formula & symmetry & functional & E$_{vac}$ − E$_{F}$ [eV] \\
\hline
CrZn (11$\bar{2}$0) & No. 194 & ML-r²SCAN+rVV10 & 4.57 \\